cubic TaN(100)/MgPSe3(0001) stack; ML-r²SCAN+rVV10 (remark: this method failed a lab check); interfacial work of separation 1.05 J/m^2
BiLaO3(111) in C2/c, from the bulk band edges; ML-HSE; ionization potential 5.79 eV
P2O5 in P21/m, O migration by the vacancy mechanism, charge: -2, path: the easiest; ML-HSE06 on a learned potential's paths; migration energy barrier 0.89 eV
GaB4As5 in I-4, missing As atom (V_As); ML-r²SCAN with HSE06 band edges (remark: further charges may be stable); (0/1-) level relative to the valence band maximum 0.73 eV
BiW2Se3SBr2Cl in C2; ML-HSE; estimated energy band gap 1.70 eV
Re5Si3(101) in I4/mcm; ML-GGA-PBEsol; WF 4.90 eV
RhSI in Pnma, temp. 300 K; ML-r²SCAN+rVV10; monoisotopic lattice thermal conductivity 10.9 W/mK
amorphous Y0.8Ge0.2O1.6 on Si; ML-r²SCAN with hybrid band edges (remark: a learned potential made the glass; this method failed a lab check); CBO (insulator relative to the semiconductor) 1.59 eV
LuHgAl(0001) in P6_3mc; ML-r²SCAN; WF 2.95 eV
a-Ti0.77Ga0.23O1.885; ML-r²SCAN (remark: a learned potential made the glass); static dielectric constant ε_0 25.4
a-Ga13Ge47S29Te11; ML-r²SCAN+D3 (remark: a learned potential made the glass); form. energy -0.16 eV per atom
BaCa4S5 in C2/m; ML-r²SCAN; formation energy per atom -2.41 eV per atom
VTi2Ir2(001) in Immm; ML-r²SCAN; WF 3.72 eV
amorphous Zn41In25Hf19Si15 oxide; ML-r²SCAN+rVV10 (remark: a learned potential made the glass); ρ 6.31 g/cm3
TlCd(NO2)3 in R3; ML-r²SCAN, quasi-harmonic to first order; r2SCAN-calculated average linear thermal expansivity at T = 300 K 21.9 ppm/°C
BaHfN2 in P4/nmm, S on N's site; ML-HSE (remark: further charges may be stable); (1+/0) level relative to the valence band maximum 2.27 eV